Learned estimates of DFT results for materials that may not exist (not calculations)

ML-r2SCAN run on Mg-In-Ir-Pd compound Mg6In3Ir10Pd in Cmmm, #65 finished: ε″ (interband, 5 eV) = 6.4
ML-r2SCAN run on Ba-Rh-Mg compound BaRh2Mg in R3m, #160 finished: ε″ (interband, 5 eV) = 4.2